ML-r2SCAN, against HSE06's band edges predicts that interstitial H in Na2CdSnSe3S (Cm) has a distance of the deepest charge transition level from the closer band edge of 0.52 eV.
ML-r2SCAN, against HSE06's band edges gives P on S's site in BaMg3Zn2S6 (P-1) a distance of the deepest charge transition level from the closer band edge of 1.45 eV.
ML-r2SCAN, against HSE06's band edges predicts that interstitial S in Be15MoS16 (I-42m) has a distance of the deepest charge transition level from the closer band edge of 0.67 eV.
ML-r2SCAN+rVV10, against HSE06's band edges gives a Tl dopant on a Mg site (Tl_{Mg}) in tetragonal MgCdSe2 (P-4m2, no. 115) a distance of the deepest charge transition level from the closer band edge of 0.89 eV.
ML-r2SCAN, against HSE06's band edges predicts that Fe on P's site in SrCaGaPN4 (I-4) has a distance of the deepest charge transition level from the closer band edge of 1.86 eV.
ML-r2SCAN, against HSE06's band edges predicts that a Cr dopant on an In site (Cr_{In}) in cubic In4GeS4 (Pa-3, no. 205) has a distance of the deepest charge transition level from the closer band edge of 0.75 eV.
ML-r2SCAN+rVV10, against HSE06's band edges predicts that a Cr dopant on a Ga site (Cr_{Ga}) in tetragonal BaGa2PdO5 (P4/mbm, no. 127) has a distance of the deepest charge transition level from the closer band edge of 1.23 eV.
ML-r2SCAN, against HSE06's band edges predicts that a Rh dopant on a Cu site (Rh_{Cu}) in orthorhombic Cu3PSe2S2 (Pmn21, no. 31) has a distance of the deepest charge transition level from the closer band edge of 0.61 eV.
ML-r2SCAN, against HSE06's band edges gives P on S's site in Cd4OS3 (Pmn21) a distance of the deepest charge transition level from the closer band edge of 0.78 eV.
ML-r2SCAN+rVV10, against HSE06's band edges gives a B dopant on a C site (B_{C}) in triclinic MgC20N2F28 (P-1, no. 2) a distance of the deepest charge transition level from the closer band edge of 2.27 eV.
ML-r2SCAN, against HSE06's band edges gives As on Se's site in Sc2Se3 (Fddd) a distance of the deepest charge transition level from the closer band edge of 0.431 eV.
ML-r2SCAN, against HSE06's band edges predicts that an Ar dopant on a Ba site (Ar_{Ba}) in tetragonal Ba2MgH2Se2 (I4/mmm, no. 139) has a distance of the deepest charge transition level from the closer band edge of 1.30 eV.
ML-r2SCAN, against HSE06's band edges gives Ba on La's site in La2MgPtO6 (P21/c) a distance of the deepest charge transition level from the closer band edge of 0.59 eV.
ML-r2SCAN, against HSE06's band edges predicts that a Li dopant on a Zn site (Li_{Zn}) in cubic ZnC2 (Pa-3, no. 205) has a distance of the deepest charge transition level from the closer band edge of 0.54 eV.
ML-r2SCAN, against HSE06's band edges gives a Ca dopant on a B site (Ca_{B}) in orthorhombic Ga9Si3B4N17 (P212121, no. 19) a distance of the deepest charge transition level from the closer band edge of 1.28 eV.
ML-r2SCAN+rVV10, against HSE06's band edges gives an interstitial H atom (H_{i}) in tetragonal Cd4Te2SeS (I-42m, no. 121) a distance of the deepest charge transition level from the closer band edge of 0.220 eV.